ML-r2SCAN predicts that the Ga<sub>2</sub>AsP(110)/PdSi interface has a specific interface energy γ<sub>i</sub> of 0.83 J/m^2.

ML-r²SCAN+rVV10 predicts that a hexagonal P2 Ru3 Si1 Ti3(10-11) slab (P-62m) has an electron work function of 4.06 eV.

ML-r2SCAN gives Pt6In5Ti (Cmmm) a plasma frequency of 4.64 eV.

ML-r²SCAN+U predicts that monoclinic F7 K1 Ni2 Rb2 (P2<sub>1</sub>/c) has a conduction-band effective mass of 14.2 mₑ.

ML-HSE06 predicts that trigonal Cs3 F9 Hg1 Zn2 (P-3m1) has a high-frequency dielectric constant ε<sub>∞</sub> of 2.55.

ML-r2SCAN predicts that rhombohedral manganese monosilicide (R-3m) has a ΔE<sub>f</sub> of -0.18 eV atom⁻¹.

ML-r2SCAN gives largely disordered PdY on amorphous ZrO2 with 7 O/nm² between them (remark: a learned potential made the glass) an unrelaxed work of adhesion of 4.04 J/m^2.

ML-r²SCAN+rVV10 with HSE06 band edges predicts that Pm-3m ScAl3(110) on F-43m BP(110) (remark: this method failed a lab check) has an n-type SBH of 1.28 eV.

ML-r²SCAN+rVV10 gives P41212 TeO2(101) on Fm-3m NiSi2(111) (remark: this method failed a lab check) a W<sub>sep</sub> of 1.28 J/m^2.

ML-r2SCAN gives monoclinic Cr1 Ge5 In2 (Pm) a compression modulus of 60 GPa.

ML-r²SCAN with HSE06 band edges predicts that Al<sub>i</sub> in orthorhombic Al1 O14 Sr4 Ta1 Zr3 (Pnc2) (under the most favorable growth conditions for the defect) (remark: further charges may be stable) has a ΔH<sub>f</sub> (E<sub>F</sub> = E<sub>VBM</sub> + E<sub>g</sub>/2) of -1.36 eV.

ML-r²SCAN+rVV10 predicts that a hexagonal neodymium indate(11-20) slab (P6<sub>3</sub>cm) (remark: 4f levels left out) has a valence band maximum below the vacuum level of 5.82 eV.

ML-r2SCAN predicts that orthorhombic Ba1 Cu3 Ga2 (Cmmm) has an estimated bandgap energy of 0.00 eV.

ML-HSE06 gives B (Pm-3n) an estimated bandgap energy of 2.21 eV.

ML-r2SCAN gives a-Al<sub>0.92</sub>Ta<sub>0.08</sub>O<sub>x</sub>N<sub>y</sub> (N/(N+O) = 0.29) (remark: a learned potential made the glass) a formation energy of -2.48 eV atom⁻¹.

ML-r²SCAN+D3 predicts that a-Ge<sub>47</sub>Te<sub>53</sub> (remark: a learned potential made the glass) has an estimated bandgap without tail states of 0.95 eV.

ML-r2SCAN predicts that a-SiO<sub>2</sub>/a-HfO<sub>2</sub> (oxide layer: 75% Li + 25% Ca) (remark: a learned potential made the glass; this method failed a lab check; the HfO2 is largely crystalline) has a gate threshold voltage shift of -0.852 V.

ML-r2SCAN gives rhombohedral Ba1 La4 O15 Ti4 (R-3m) a high-frequency dielectric constant ε<sub>∞</sub> of 5.49.

ML-r2SCAN predicts that a rhombohedral N6 Si2 Ti3(0001) slab (R-3m) has an electron work function of 5.09 eV.

ML-r²SCAN+U gives a neutral O vacancy in FeSbO3 (Cmc21) (O-rich) a defect formation enthalpy ΔH<sub>f</sub> of 3.40 eV.

ML-r2SCAN predicts that a-Al<sub>0.6</sub>Mg<sub>0.31</sub>Si<sub>0.09</sub>O<sub>1.39</sub> (remark: a learned potential made the glass) has an estimated band gap including tail states of 3.91 eV.

ML-r²SCAN+rVV10 with HSE06 band edges gives a Na(110)/SiO<sub>2</sub>(101) (α-cristobalite type) stack an n-type SBH of 2.02 eV.

ML-r2SCAN predicts that Ca4PS2Cl (I4/mmm) has a hole effective mass m<sub>h</sub>* of 0.72 mₑ.

ML-r2SCAN gives a neutral In vacancy in SrPdZn2In (Imm2) (In-rich) a defect formation enthalpy ΔH<sub>f</sub> of 1.34 eV.